Learned estimates of DFT results for real and hypothetical materials.

Formula, Symmetry, Theory, Remark, Predicted E_g [eV]
Rb4SnGeAu2S7, P42/nmc, ML-DFT-HSE06, -, 2.80
Ba2Sr2Sc2Cu6O13, Fmm2, ML-DFT-HSE06, -, 2.48
CrKRb2F6, Fm-3m, ML-DFT-HSE06, -, 5.94
V2Sr2Rb3Cs2O8Cl3, P-1, ML-DD-RSH-CAM with spin-orbit coupling, -, 7.69
Pb3In3UNa2Se6S6, P1, ML-DFT-HSE06, -, 1.58
Sr4In2S5, R-3m, ML-DFT-HSE06, -, 1.59
SnCuAlTe5Se5, I-4, ML-DFT-HSE06, -, 0.89
C12H14N2S6, P-1, ML-DFT-HSE06, -, 2.52
Al2CO5, C2/m, ML-DFT-HSE06, -, 6.58
Ag2P2O5F2, C2/c, ML-DFT-HSE06, -, 3.92
MoTmN4, Pbam, ML-DFT-HSE06, 4f levels left out, 0.12
Nb2FeCoTe4, P3m1, an ML model of an optimally tuned hybrid with spin-orbit coupling, -, 0.46
Ba2CrReO6, Fm-3m, ML-DFT-HSE06, -, 0.95
ScAgSi2O6, C2/c, an ML model of an optimally tuned hybrid with spin-orbit coupling, -, 6.08
NbSbO5, C2/c, ML-DFT-HSE06, -, 3.85
CaBeSi2As4, I-4, ML-DD-r²SCANH with spin-orbit coupling, -, 1.45
Y3CeRb3Se8, P21, ML-DFT-HSE06, -, 1.89
GaYP, Pnma, ML-DFT-HSE06, -, 0.00
IrAg3, P63/mmc, ML-DFT-HSE06, -, 0.00
K3ICl2, P-3m1, ML-DFT-HSE06, -, 4.95
IrP2O5, P-1, ML-DFT-HSE06, -, 2.34
Sn3NpBr3, P21/m, ML-DFT-HSE06, -, 0.33
Co3P3S11, P21/c, ML-DFT-HSE06, -, 2.36
Cu2LiSe4, P321, ML-DFT-HSE06, -, 0.00
YAs11Se12Br12, P1, ML-HSE06+D3, -, 1.97
RbPbPS4, Pnma, ML-DFT-HSE06, -, 3.15
BiAl3CaP3O8F13, C2/m, ML-DFT-HSE06, -, 6.36
AgSrSeBr, R-3m, ML-DFT-HSE06, -, 2.38
TmIO2, Ccce, ML-DFT-HSE06, 4f levels left out, 1.96
Mo6AlLu3O15, Ia-3, ML-HSEsol, -, 2.71
C6H8ClNO2, P-1, ML-DFT-HSE06, -, 3.91
In13Y2La2Sr, P3m1, ML-DFT-HSE06, -, 0.00